Within ML-r2SCAN+rVV10, Rb6Na2Zn5Sn2S13 (P1) is found to have a hole mass of 3.5 m_e.

Within ML-r2SCAN, the (221) surface of Ta6IrAu (Pm-3) is found to have a work function of 4.03 eV.